Q: What does ML-r2SCAN+rVV10 with HSE06 band edges give for the cubic GeTe(110)/trigonal La₂O₃(0001) interface, fit 2?
A: The valence-band edge of GeTe above that of La₂O₃ is 2.8 eV.

Q: What does ML-r2SCAN+rVV10 with HSE06 band edges give for Fm-3m RbCl(100) on C2221 Y3TaO7(010)?
A: The valence-band edge of RbCl above that of Y₃TaO₇ is -1.4 eV.

Q: What does ML-r2SCAN+rVV10 with HSE06 band edges give for the CaMg₂Bi₂(101̄1)/La₄Ti₃O₁₂(101̄4) interface?
A: The valence-band edge of CaMg₂Bi₂ above that of La₄Ti₃O₁₂ is 4.1 eV.

Task: estimate the ML-r2SCAN+rVV10 with HSE06 band edges result for the B(101̄1)/MnF₂(101) interface.
Answer: valence-band edge of B above that of MnF₂ 2.5 eV

Task: estimate the ML-r2SCAN+rVV10 with HSE06 band edges result for the AlAs(100)/LuNiSb(110) interface.
Answer: valence-band edge of AlAs above that of LuNiSb -1.0 eV

Task: estimate the ML-r2SCAN+rVV10 with HSE06 band edges result for the SrY₂O₄(001)/Mg₂Si(110) interface, fit 2.
Answer: valence-band edge of SrY₂O₄ above that of Mg₂Si -3.7 eV

Q: What does ML-r2SCAN+rVV10 with HSE06 band edges give for R-3c Cr2O3(01-12) on P63mc GaN(10-10)?
A: The valence-band edge of Cr₂O₃ above that of GaN is -0.7 eV.

Q: What does ML-r2SCAN+rVV10 with HSE06 band edges give for the cubic CdS(110)/Rb₂TeCl₆(111) interface?
A: The valence-band edge of CdS above that of Rb₂TeCl₆ is 0.9 eV.

Task: estimate the ML-r2SCAN+rVV10 with HSE06 band edges result for Pbam Ca2SnO4(010) on P21 HfZrO4(001) [ferroelectric hafnia (100)].
Answer: valence-band edge of Ca₂SnO₄ above that of HfZrO₄ 0.1 eV

Q: What does ML-r2SCAN+rVV10 with HSE06 band edges give for the Cu₃NbSe₄(110)/Sc₂S₃(001) interface?
A: The valence-band edge of Cu₃NbSe₄ above that of Sc₂S₃ is 0.6 eV.

Task: estimate the ML-r2SCAN+rVV10 with HSE06 band edges result for the ZnGa₂Te₄(100)/AgAlO₂(101̄0) interface.
Answer: valence-band edge of ZnGa₂Te₄ above that of AgAlO₂ 0.7 eV

Task: estimate the ML-r2SCAN+rVV10 with HSE06 band edges result for Fd-3m Bi2Sn2O7(110) on R-3m Bi2Te2S(0001).
Answer: valence-band edge of Bi₂Sn₂O₇ above that of Bi₂Te₂S -1.6 eV

Q: What does ML-r2SCAN+rVV10 with HSE06 band edges give for the CeO₂(110)/SrBr₂(100) interface?
A: The valence-band edge of CeO₂ above that of SrBr₂ is -0.4 eV.

Task: estimate the ML-r2SCAN+rVV10 with HSE06 band edges result for P63mc CdBr2(0001) on Pa-3 SrN2O6(111).
Answer: valence-band edge of CdBr₂ above that of SrN₂O₆ 2.1 eV

Q: What does ML-r2SCAN+rVV10 with HSE06 band edges give for P3121 Te(10-10) on P42/mnm SnO2(100), fit 2?
A: The valence-band edge of Te above that of SnO₂ is 3.4 eV.

Q: What does ML-r2SCAN+rVV10 with HSE06 band edges give for the AgScO₂(0001)/CuGaO₂(011̄2) interface?
A: The valence-band edge of AgScO₂ above that of CuGaO₂ is 1.2 eV.

Q: What does ML-r2SCAN+rVV10 with HSE06 band edges give for the Sr₄As₂O(001)/TiPtGe(110) interface?
A: The valence-band edge of Sr₄As₂O above that of TiPtGe is -0.9 eV.

Task: estimate the ML-r2SCAN+rVV10 with HSE06 band edges result for the Mg₂Sn(111)/ScAlN₂(010) [wurtzite (10-10)] interface, fit 2.
Answer: valence-band edge of Mg₂Sn above that of ScAlN₂ 2.5 eV

Q: What does ML-r2SCAN+rVV10 with HSE06 band edges give for the InAs(110)/CuAlTe₂(110) interface?
A: The valence-band edge of InAs above that of CuAlTe₂ is 0.1 eV.

Q: What does ML-r2SCAN+rVV10 with HSE06 band edges give for the Hf₂N₂S(0001)/GaS(0001) interface?
A: The valence-band edge of Hf₂N₂S above that of GaS is 0.4 eV.

Q: What does ML-r2SCAN+rVV10 with HSE06 band edges give for the Bi₂O₂Se(103)/hexagonal MoS₂(0001) interface?
A: The valence-band edge of Bi₂O₂Se above that of MoS₂ is 0.1 eV.

Task: estimate the ML-r2SCAN+rVV10 with HSE06 band edges result for the SiSe₂(010)/Cu₃TaSe₄(110) interface.
Answer: valence-band edge of SiSe₂ above that of Cu₃TaSe₄ -1.5 eV

Q: What does ML-r2SCAN+rVV10 with HSE06 band edges give for the Ca₃BiN(110)/Ba₄Ta₂O₉(101̄0) interface?
A: The valence-band edge of Ca₃BiN above that of Ba₄Ta₂O₉ is 4.1 eV.

Q: What does ML-r2SCAN+rVV10 with HSE06 band edges give for R-3m Bi2Se3(0001) on Fd-3m Ge(110), fit 2?
A: The valence-band edge of Bi₂Se₃ above that of Ge is -0.8 eV.